- Sn(100)/LiTaO₃(112̄0) interface: ML-r²SCAN+rVV10 with HSE06 band edges electron barrier 0.99 eV
- Ni(111)/Y₂Si₂O₇(111) interface: ML-r²SCAN+rVV10 with HSE06 band edges electron barrier 2.54 eV
- Os(0001) on TiO2(110) (rutile structure): ML-r²SCAN+rVV10 with HSE06 band edges electron barrier 0.55 eV
- NiAl(110) on In2O3(110) (bixbyite structure): ML-r²SCAN+rVV10 with HSE06 band edges electron barrier -0.34 eV
- Pt₃Sn(111)/tetragonal zirconia-type ZrO₂(101) interface: ML-r²SCAN+rVV10 with HSE06 band edges electron barrier 2.18 eV
- Rh(001)/LaPO₄(001) interface: ML-r²SCAN+rVV10 with HSE06 band edges electron barrier 3.69 eV
- Os(0001) on BeO(10−10) (wurtzite structure): ML-r²SCAN+rVV10 with HSE06 band edges electron barrier 5.64 eV
- Bi(0001)/PbWO₄(101) interface: ML-r²SCAN+rVV10 with HSE06 band edges electron barrier 2.06 eV
- Rh(001)/LiYF₄(101) interface: ML-r²SCAN+rVV10 with HSE06 band edges electron barrier 4.56 eV
- La(001)/SnO₂(110) interface: ML-r²SCAN+rVV10 with HSE06 band edges electron barrier -0.60 eV
- Nb(110)/CaWO₄(001) interface: ML-r²SCAN+rVV10 with HSE06 band edges electron barrier 1.14 eV
- Cu(111)/LiNbO₃(112̄0) interface: ML-r²SCAN+rVV10 with HSE06 band edges electron barrier 0.84 eV